Estimates for ideal, clean interfaces

MgI₂(01-11) [P-3m1] with a Co₂MnGa(110) [Fm-3m] overlayer by estimated r²SCAN+rVV10 (remark: this method failed a lab check: work of separation) -> work of separation 0.67 J m⁻²
R-3m RbSmSe2(0001) on P-1 HfZrO4(001) [baddeleyite (001)] by estimated r²SCAN+rVV10 -> work of separation 0.39 J m⁻²
KDyS₂(0001) [R-3m] with a Ti₃AlC(100) [Pm-3m] overlayer by estimated r²SCAN+rVV10 (remark: this method failed a lab check: work of separation) -> work of separation 0.31 J m⁻²
ZnSe(100) [F-43m] with a TiTc(100) [Pm-3m] overlayer by estimated r²SCAN+rVV10 (remark: this method failed a lab check: work of separation) -> work of separation 2.08 J m⁻²
Si₂CN₄(100) [Aea2] with a V₂C(010) [Pbcn] overlayer by estimated r²SCAN+rVV10 (remark: this method failed a lab check: work of separation) -> work of separation 2.59 J m⁻²
Ti₂InN(0001) [P6₃/mmc] with a V₆C₅(0001) [P3₁12] overlayer by estimated r²SCAN+rVV10 -> work of separation 6.18 J m⁻²
Pm-3m YMg(110) on I-42d AgAlTe2(110) by estimated r²SCAN+rVV10 (remark: this method failed a lab check: work of separation) -> work of separation 1.51 J m⁻²
R-3m HgIn(01-12) on R32 Ni3S2(21-31) by estimated r²SCAN+rVV10 -> work of separation 1.01 J m⁻²
TaC(100) [Fm-3m] with a Rh(100) [Fm-3m] overlayer by estimated r²SCAN+rVV10 -> work of separation 3.81 J m⁻²
Rh(001)/W₂B(101) by estimated r²SCAN+rVV10 (remark: this method has passed no lab check, and failed one on pairs that react) -> work of separation 6 J m⁻²
Sr₂NI(0001) [R-3m] with a Hf(0001) [P6₃/mmc] overlayer by estimated r²SCAN+rVV10 (remark: this method failed a lab check: work of separation) -> work of separation 0.56 J m⁻²
ZrRh₃(110) [Pm-3m] with a Mo₃Si(110) [Pm-3n] overlayer by estimated r²SCAN+rVV10 -> work of separation 5.65 J m⁻²
PdSe₂(001) [Pbca] with a Ba₂CaWO₆(001) [I4/m] overlayer by estimated r²SCAN+rVV10 -> work of separation 0.66 J m⁻²
P4/nmm BiOI(001) on I4/mmm SnF4(001) by estimated r²SCAN+rVV10 -> work of separation 0.17 J m⁻²
Nb₃Au(111) [Pm-3n] with a NbSi₂(0001) [P6₂22] overlayer by estimated r²SCAN+rVV10 -> work of separation 3.73 J m⁻²
Sc₂O₂S(0001) [P6₃/mmc] with a B₆As(0001) [R-3m] overlayer by estimated r²SCAN+rVV10 -> work of separation 2.08 J m⁻²
LaBO₃(101) [Pnma] with a Ta₅N₆(10-10) [P6₃/mcm] overlayer by estimated r²SCAN+rVV10 (remark: this method failed a lab check: work of separation) -> work of separation 1.97 J m⁻²
Pm-3m SrMg(110) on P63/mcm Hf5Al3N(10-10) by estimated r²SCAN+rVV10 -> work of separation 2.01 J m⁻²
BaSnO₃(110) [Pm-3m] with an YP(100) [Fm-3m] overlayer by estimated r²SCAN+rVV10 (remark: this method failed a lab check: work of separation) -> work of separation 1.38 J m⁻²
TiAl(101) on VSi2(11−21) (C40 structure) by estimated r²SCAN+rVV10 (remark: this method has passed no lab check, and failed one on pairs that react) -> work of separation 3.53 J m⁻²
Fm-3m Co(111) on Fd-3m Fe3O4(100) by estimated r²SCAN+rVV10 -> work of separation 2.66 J m⁻²
MoO₂(10-1) [P2₁/c] with a Ni₃Ge(111) [Pm-3m] overlayer by estimated r²SCAN+rVV10 -> work of separation 1.28 J m⁻²
Mo(110)/IrSi(011) by estimated r²SCAN+rVV10 (remark: this method has passed no lab check, and failed one on pairs that react) -> work of separation 4.19 J m⁻²
WS₂(0001) [P6₃/mmc] with a HoS(100) [Fm-3m] overlayer by estimated r²SCAN+rVV10 (remark: this method failed a lab check: work of separation) -> work of separation 0.8 J m⁻²